Estimates for ideal, clean interfaces

orthorhombic NbB (001)/hexagonal ScAl3C3 (0001) was studied in surrogate r2SCAN+rVV10 (remark: this method failed a lab check: work of separation), where its ideal work of separation equals 2.3 J/m2.
α-W (100)/tetragonal BaZrN2 (001) was studied in surrogate r2SCAN+rVV10 (remark: this method failed a lab check: work of separation), where its ideal work of separation equals 1.6 J/m2.